| compound | functional | remark | ΔE$_{form}$ [eV atom⁻¹] |
|---|---|---|---|
| a-Si$_{0.76}$Sc$_{0.1}$Ta$_{0.08}$Ti$_{0.06}$O$_x$N$_y$ (N/(N+O) = 0.37) | ML-DFT (r2SCAN) | a learned potential made the glass | -2.2 |
| amorphous Ti53Si42Th5 oxynitride with 40% N | ML-DFT (r2SCAN) | a learned potential made the glass | -2.2 |
| a-As$_{16}$Sb$_{18}$Se$_4$Si$_{16}$Te$_{46}$ | ML-r²SCAN+D3 | a learned potential made the glass | 0.0 |
| a-Sb$_8$Se$_{86}$Si$_6$ | ML-r²SCAN+D3 | a learned potential made the glass | 0.0 |
| a-Si$_{0.67}$Y$_{0.33}$O$_x$N$_y$ (N/(N+O) = 0.3) | ML-DFT (r2SCAN) | a learned potential made the glass | -2.6 |
| a-Ta$_{0.35}$Y$_{0.33}$Si$_{0.32}$O$_x$N$_y$ (N/(N+O) = 0.4) | ML-DFT (r2SCAN) | a learned potential made the glass | -2.4 |
| a-As$_{16}$Ge$_5$Sb$_{32}$Te$_{47}$ | ML-r²SCAN+D3 | a learned potential made the glass | 0.0 |
| a-Si$_{0.54}$La$_{0.42}$Sr$_{0.04}$O$_x$N$_y$ (N/(N+O) = 0.33) | ML-DFT (r2SCAN) | a learned potential made the glass | -2.7 |
| amorphous La40Si36Sc24 oxynitride with 31% N | ML-DFT (r2SCAN) | a learned potential made the glass | -2.8 |
| a-Y$_{0.57}$Si$_{0.28}$Al$_{0.1}$Ti$_{0.05}$O$_{1.665}$ | ML-DFT (r2SCAN) | a learned potential made the glass | -3.5 |
| amorphous As75Mg17Ta8 oxide | ML-DFT (r2SCAN) | a learned potential made the glass | -2.1 |
| a-As$_5$Ge$_8$Si$_6$Te$_{81}$ | ML-r²SCAN+D3 | a learned potential made the glass | 0.1 |